Machine-learning estimates, not calculations

compound & system & method & remark & result \\
\hline
4H-SiC & one B atom in place of a host Si atom immediately neighbouring the Be_i defect & surrogate HSE06 & shallow levels aren't counted & E(+1/-1) − E_VBM 2.76 eV \\
monoclinic HfO2 & vacant O site beside Na substituting for Hf & ML-predicted HSE06 & shallow levels aren't counted & position of the -1/-2 level above the VBM 4.65 eV \\